Dy1 Na1 Se2 [R-3m], bromine-on-selenium substitution (Br_Se) by ML-HSE06 (remark: further charges may be stable; 4f levels left out) -> E(+/0) - E_VBM 2.60 eV
Ag4 Al6 Ca3 [P-62m], (10-10) face by ML-r2SCAN -> work function Φ 3.41 eV
cubic Y3Al5O12(110) with a tetragonal Mo2N(001) overlayer by ML-r²SCAN+rVV10 (remark: this method failed a lab check) -> work of separation 1.94 J m⁻²
a-Se0.41Ge0.29As0.18Te0.12 by ML-r²SCAN+rVV10 (remark: a learned potential made the glass) -> mass density 4.65 g/cc
Ti3WRu2 [P4/mmm] by ML-r2SCAN -> modulus of rigidity 90 GPa
In1 O6 Y3 [Ia-3] by ML-r2SCAN -> clamped-ion dielectric permittivity ε(∞) 3.89
Al4 Ca2 Mg1 Se1 Te8 [P-1] by ML-r²SCAN and r²SCAN+rVV10 -> clamped-ion dielectric permittivity ε(∞) 6.32
Ba2 O11 V3 Y1 [P2_1/c] by ML-r2SCAN -> enthalpy of formation -3.13 eV/atom